Estimates for ideal, clean interfaces

- tetragonal NbAs(001) deposited on monoclinic BiVO4(010): ML-estimated r2SCAN+rVV10 (remark: this method failed a lab check: work of separation) interfacial work of separation 2.32 J/m2
- rhombohedral As(0001) deposited on orthorhombic SrCaGe(101): ML-estimated r2SCAN+rVV10 (remark: this method failed a lab check: work of separation) interfacial work of separation 0.96 J/m2
- Pm-3m Fe4N(111) on P-3m1 CaMg2Sb2(0001): ML-estimated r2SCAN+rVV10 (remark: this method failed a lab check: work of separation) interfacial work of separation 1.72 J/m2
- orthorhombic NbB(010) deposited on tetragonal Ti4O5(001): ML-estimated r2SCAN+rVV10 interfacial work of separation 3.1 J/m2
- tetragonal FePt(100) deposited on orthorhombic RuGa2(010): ML-estimated r2SCAN+rVV10 (remark: this method failed a lab check: work of separation) interfacial work of separation 3.39 J/m2
- bcc Ra(110) deposited on cubic VN(100): ML-estimated r2SCAN+rVV10 interfacial work of separation 1.08 J/m2
- orthorhombic TiSi(110) deposited on trigonal La2O2S(01-11): ML-estimated r2SCAN+rVV10 (remark: this method failed a lab check: work of separation) interfacial work of separation 1.19 J/m2
- trigonal Ta2C(10-10) deposited on tetragonal TiAl3(101): ML-estimated r2SCAN+rVV10 interfacial work of separation 5.41 J/m2
- Zn(0001)–rutile-type MgF2(100) interface: ML-estimated r2SCAN+rVV10 (remark: this method failed a lab check: a work of adhesion's change between two substrates) interfacial work of separation 0.24 J/m2
- cubic LuRh2(111) deposited on cubic TiW(111) [bcc (111)]: ML-estimated r2SCAN+rVV10 interfacial work of separation 5.46 J/m2
- Rh(001)–MoSi-terminated A15-type Mo3Si(001) interface: ML-estimated r2SCAN+rVV10 (remark: this method has passed no lab check, and failed one on pairs that react) interfacial work of separation 5.08 J/m2
- rock-salt HoAs(100) deposited on tetragonal TaP(101): ML-estimated r2SCAN+rVV10 interfacial work of separation 1.77 J/m2